ML estimates for possibly hypothetical materials:

When Sr4Zn3Si5 (P63/mmc) is calculated with ML-r²SCAN, the Young's modulus is 102 GPa.